Machine-learning estimates, not calculations

baddeleyite-type HfO₂, Mnᵢ-In_Hf pair
functional: ML-predicted hybrid DFT (HSE06)
complex binding energy ((In_Hf-Mnᵢ)[1-] from In_Hf[1-] + Mnᵢ[0], positive = bound): 0.25 eV

4H-SiC [P63mc], B on Si's site next to N on Si's site
functional: surrogate hybrid DFT (HSE06)
complex binding energy (E_F = E_v + E_g/2, positive = bound): 0.72 eV